Predictions of a model fitted to DFT

ML-r²SCAN+rVV10 predicts that amorphous 50SnO2·39MgO·11SiO2 (remark: a learned potential made the glass) has a Young's modulus (Y) of 123 GPa.